Calculated results with some random noise added

## monoclinic ZrO2, nearest-neighbor pair of a Si atom occupying a Zr site and C in place of one O atom
approximate HSE06 results
remark: the host may rearrange around C_O(+4)
stabilization energy of the pair in C_O(+4) + Si_Zr(0) → C_O–Si_Zr(+4): 3.39 eV

## hexagonal GeO2, B on Ge's site
approximate HSE06 results
remark: the host may rearrange around B_Ge(+1)
E(+1/0) − E_VBM: 0.72 eV

## wurtzite AlN (P63mc), nearest-neighbor pair of the Al vacancy and a Zn atom occupying an Al site
approximate HSE06 results
remark: Zn_Al–v_Al(+1) can rearrange into a lower defect; Zn_Al–v_Al can rearrange into a lower defect; v_Al can rearrange into a lower defect
complex binding energy, Zn_Al(0) + v_Al(+1) → Zn_Al–v_Al(+1): 0.21 eV

## α-quartz SiO2, nearest-neighbor pair of substitutional phosphorus on the silicon sublattice and magnesium on the silicon site
approximate HSE06 results
remark: the host may rearrange around Mg_Si–P_Si(-3); Mg_Si–P_Si(-3) may not be converged
E(-1/-3) − E_VBM: 7.87 eV

## silicon, Te in place of one Si atom paired with a C atom at an interstitial site
approximate HSE06 results
binding energy of the +2 complex: 1.11 eV

## wurtzite GaN, Be substituting for Ga immediately neighbouring the H interstitial
approximate HSE06 results
binding energy (positive if they attract) (Be_Ga(-1) + H_i(+1) → Be_Ga–H_i(0)): 1.45 eV

## polar orthorhombic HfO2, complex of C in place of one O atom and a C atom occupying an O site
approximate HSE06 results
remark: the host may rearrange around C_O–C_O(+8); C_O–C_O(+8) may not be converged; the host may rearrange around C_O–C_O(+6); C_O–C_O(+6) may not be converged; a level of C_O–C_O may be missing
+8/+6 thermodynamic level (from VBM): 1.51 eV

## β-Ga2O3, hafnium in place of one gallium atom next to sulfur substituting for oxygen
approximate HSE06 results
binding energy (positive if they attract) (Hf_Ga(+1) + S_O(0) → Hf_Ga–S_O(+1)): -0.26 eV

## α-Al2O3, interstitial N atoms carrying total charge +3
approximate r2SCAN results
remark: r2SCAN's barrier changed by +0.36 eV from the smaller supercell to the larger, so it may not be converged in the cell's size
migration barrier (in all three dimensions): 3.31 eV

## SiC, P in interstitial configuration in charge state -1, 4H
approximate r2SCAN results
energy barrier for diffusion (excluding formation) (within the (0 0 1) plane): 1.35 eV

## HfZrO4 (Pc), W on the Hf sublattice directly beside Y on the Hf sublattice, an ordered alloy
approximate HSE06 results
remark: some electrons of W_Hf–Y_Hf(-5) may be the host's own; W_Hf–Y_Hf(-5) may not be converged; some electrons of W_Hf(-6) may be the host's own; W_Hf(-6) may not be converged; the host may rearrange around W_Hf(-6)
binding energy evaluated at the conduction band's bottom: -0.53 eV

## Ni, Mn_Ni–V_Ni complex, fcc
approximate r2SCAN results
migration barrier (in all three dimensions): 1.85 eV